Approximate values from a learned model for real and hypothetical materials.

Rb<sub>2</sub>CeSbCl<sub>6</sub> (space group Fm-3m, cubic) by ML-r²SCAN => r2SCAN gap without the coupling 1.29 eV
Ca<sub>3</sub>CuZn<sub>8</sub> (space group R3m, rhombohedral) by ML-r²SCAN => interband ε2 (2 eV) 18.5
Sr<sub>5</sub>TePtN<sub>2</sub>O<sub>7</sub> (space group P1, triclinic) by ML-r2SCAN shifted to the HSE06 gap => onset of direct absorption at 10 per μm 3.94 eV
SrYC4 (space group I41/amd) by ML-r²SCAN => states at Fermi level 0.226 per eV per atom